A fitted model's guesses for known or invented materials (not calculations).

Q: What does ML-HSE give for CsMgVO4 (Pnma)?
A: The static k value is 7.7.

Task: estimate the ML-r²SCAN and HSE06 result for CuBa5Si3B2O15 (P212121, #19).
Answer: static k value 10.5

Task: estimate the ML-r²SCAN and r²SCAN+rVV10 result for K2YPuO6 (Fm-3m).
Answer: static k value 16.4

Task: estimate the ML-r²SCAN result for ZnCdMgO3 (P21/m, #11).
Answer: static k value 13.2

Q: What does ML-r²SCAN and HSE06 give for PdBaF5 (C2/c, #15)?
A: The static k value is 7.4.

Q: What does ML-r²SCAN and r²SCAN+rVV10 give for Bi2Pb5Te8 (P-3m1, #164)?
A: The static k value is 129.

Task: estimate the ML-HSEsol result for WTa2PdLa2O12 (C2/c, #15).
Answer: static k value 17.3

Task: estimate the ML-r²SCAN and r²SCAN+rVV10 result for Al2InSb3 (Cmcm, #63).
Answer: static k value 13.6

Q: What does ML-r²SCAN and r²SCAN+rVV10 give for SnGa2CaAs4 (I-42m, #121)?
A: The static k value is 16.3.

Task: estimate the ML-r²SCAN result for SrZnB2O5 (C2).
Answer: static k value 7.7

Task: estimate the ML-r²SCANh result for Nb4Ag2O11 (P4/m, #83).
Answer: static k value 93

Q: What does ML-HSE give for C6H11I3N2 (Fdd2, #43)?
A: The static k value is 5.55.

Task: estimate the ML-r²SCAN result for Zn2Li3SbO6 (C2/m, #12).
Answer: static k value 19.0

Task: estimate the ML-r²SCAN result for CaWB4 (Pbam).
Answer: static k value 29.3

Q: What does ML-r²SCAN give for ordered Hg0.25Zn0.75Te (Pmn21, #31)?
A: The static k value is 12.0.

Task: estimate the ML-r²SCAN result for HfMgN2 (R-3m, #166).
Answer: static k value 43.3

Task: estimate the ML-r²SCAN+U and HSE06 result for IrVP2O8F2 (P-1, #2).
Answer: static k value 12.7

Task: estimate the ML-r²SCAN result for NbHfScO6 (C2/c, #15).
Answer: static k value 30.7

Q: What does ML-r²SCAN and r²SCAN+rVV10 give for CdZn2SeS2 (Cmc21, #36)?
A: The static k value is 9.0.

Task: estimate the ML-r²SCAN result for Hf2Sr2CaO7 (I4/mmm, #139).
Answer: static k value 59.0

Q: What does ML-r²SCAN give for ZrMoTeO6 (P-31c, #163)?
A: The static k value is 35.7.

Task: estimate the ML-HSE result for La6BeO20P4 (P-1, #2).
Answer: static k value 14.7

Q: What does ML-HSEsol give for ordered Mg0.75Cd0.25Te (P-43m, #215)?
A: The static k value is 7.8.

Task: estimate the ML-r²SCAN result for USr2Na2O2S4 (P-1, #2).
Answer: static k value 12.0

Task: estimate the ML-r²SCAN result for Si6C9N20 (Amm2).
Answer: static k value 4.54

Q: What does ML-r²SCAN give for InBi2RbO5 (C2/m, #12)?
A: The static k value is 17.7.

Q: What does ML-PBE0 give for SrSiO2CN2 (Cm, #8)?
A: The static k value is 6.8.

Q: What does ML-r²SCAN give for HfRbF5 (Cmce, #64)?
A: The static k value is 8.0.

Q: What does ML-r²SCAN+U, with HSE06's ε∞ give for MnMgLu2KCsO6 (Pc, #7)?
A: The static k value is 14.0.

Task: estimate the ML-HSE result for MoPb3O6 (R3, #146).
Answer: static k value 34.4

Task: estimate the ML-r²SCAN and HSE06 result for Ba2CaCuGa2F14 (C2/c).
Answer: static k value 9.3

Task: estimate the ML-r²SCAN+U, with HSE06's ε∞ result for MoTaCa2O6 (P21/c, #14).
Answer: static k value 20.7